# Estimates from a network trained on simulations for possibly hypothetical materials (not calculations)

At the ML-r2SCAN+rVV10 level, CdGa4Te3AuS7 (space group F-43m, no. 216) shows a predicted band gap of 0.00 eV.

According to ML-r2SCAN+rVV10, ZnO0.64N0.24 glass (remark: a learned potential made the glass) has a formation energy per atom of -1.10 eV atom⁻¹.

At the ML-r2SCAN+rVV10 level, Sr3P2(0 0 1) (space group I-42d, no. 122) (from the bulk band edges) shows an ionization energy of 3.35 eV.

At the ML-r2SCAN+rVV10 level, Tl(10-10)/monolayer SnS shows a rigid work of separation of 0.45 J/m².

According to ML-r2SCAN+rVV10 with HSE06 band edges, LaCuOSe(101) contacted by W2C(010) (remark: this method failed a lab check) has an n-SBH of 1.34 eV.

At the ML-r2SCAN level, SrPdTeO6 (space group P312) shows a static dielectric constant ε_0 of 9.5.

According to ML-r2SCAN with HSE06 band edges, V on Ca's site in Sr2CaMoO6 (space group P21/c) (remark: further charges may be stable) has a charge-state transition level (0/1+) referenced to the VBM of 3.25 eV.

At the ML-r2SCAN level, RhAs3Se6 (space group R3, no. 146) (temperature: 300) shows an average LTC at 300 K excluding isotope scattering, from r2SCAN Boltzmann transport calculations of 2.33 W m⁻¹ K⁻¹.

According to ML-r2SCAN, the (11-20) surface of HfZr3Zn8 (space group P3m1) has an E_vac − E_F of 4.27 eV.

According to ML-r2SCAN0, RbNaCo2O4 (space group C2/c) has a predicted band gap of 4.18 eV.

At the ML model of the study of a defect (r2SCAN+rVV10, against HSE06's band edges) level, a hydrogen interstitial defect (H_i) in As2Te3 (space group R-3m, no. 166) (remark: further charges may be stable) shows an E_form (mid-gap Fermi level, growth conditions favoring the defect) of 1.48 eV.

According to ML-HSE06, O6N4 (space group P42/mnm, no. 136) has a predicted band gap of 4.25 eV.